Calculated results with some random noise added

## polar orthorhombic HfO2, Ti on the Hf site
approximate HSE06 results
remark: the host may rearrange around Ti_Hf(+2)
location of ε(+2/+1) above the valence band edge: 0.33 eV

## theta-Al2O3 in C2/m, magnesium substituting for aluminum
approximate HSE06 results
thermodynamic charge transition level (0/-1) from the valence band: 0.61 eV